Hf5Ge3 on diamond(111) was studied in ML-r²SCAN with HSE06 band edges (remark: this method failed a lab check), where its E<sub>c</sub> − E<sub>F</sub> at the interface equals 4.05 eV. a P6<sub>3</sub>/mmc Ru(10-10)/Pnma SnS(100) stack was studied in ML-r²SCAN+rVV10 (remark: this method failed a lab check), where its work of separation equals 2.20 J m-2. Within ML-r²SCAN, lanthanum in molybdenum at 600 K is found to have a ΔG<sub>seg</sub> at grain boundaries of -2.16 eV. NbAs (space group #225) was studied in ML-HSE06, where its estimated band gap equals 0.00 eV. ScFeF<sub>6</sub> (space group #148) was studied in ML-HSE06, where its optical dielectric constant equals 2.30. Within ML-r²SCAN+rVV10, a P6<sub>3</sub>/mmc Os(10-10)/Fm-3m Cs<sub>2</sub>TeBr<sub>6</sub>(100) stack (remark: this method failed a lab check) is found to have a work of separation of 0.62 J m-2. amorphous Si43Co38Lu19 oxide was studied in ML-r²SCAN with HSE06's shift (remark: a learned potential made the glass; this method failed a lab check), where its estimated Tauc band gap equals 4.30 eV. Within ML-r²SCAN0, La<sub>12</sub>Sb<sub>3</sub>PO<sub>28</sub> (space group #12) (remark: without LO-TO splitting) is found to have a highest optical phonon frequency at Γ of 856 cm-1. Within ML-r²SCAN+rVV10 with HSE06 band edges, F-43m ZnS(110) on a P-62m CaP(10-10) substrate is found to have a band offset VBM(ZnS) − VBM(CaP) of -1.90 eV. amorphous C72H28 at 2.191 g/cm³ was studied in ML-r²SCAN+rVV10 (remark: a learned potential made the glass), where its tensile modulus equals 241 GPa. Ti on Si's site in SiS2 (space group P21/c) (in the growth that favours it most) was studied in ML-r²SCAN+rVV10 with HSE06 band edges (remark: further charges may be stable), where its formation energy (E<sub>F</sub> = E<sub>g</sub>/2) equals 0.81 eV. The Vac<sub>F</sub><sup>0</sup> defect in Li<sub>3</sub>RbCl<sub>2</sub>F<sub>12</sub> (space group #157) (in the fluorine-rich limit) was studied in ML-r²SCAN, where its E<sub>form</sub> equals 1.36 eV. Within ML-r²SCAN+rVV10, a MnK<sub>4</sub>As<sub>2</sub>S<sub>8</sub>(010) slab (space group #2) (from the bulk band edges) is found to have an IP of 4.21 eV. Within an ML model of a dielectric-dependent hybrid + SOC, β-Al0.25In0.25Ga1.5O3/β-AlGaO3 on β-In0.25Ga1.75O3(001) (remark: this method failed a lab check) is found to have a band offset VBM(β-Al<sub>0.25</sub>In<sub>0.25</sub>Ga<sub>1.5</sub>O<sub>3</sub>) − VBM(β-AlGaO<sub>3</sub>) of 0.09 eV. CrHf on amorphous HfO2 was studied in ML-r²SCAN (remark: a learned potential made the glass; this method failed a lab check), where its effective work function (EWF) equals 3.55 eV. Within ML-r²SCAN, a Ta<sub>2</sub>CAs<sub>2</sub>(0001) slab (space group #164) is found to have a vacuum work function of 5.36 eV.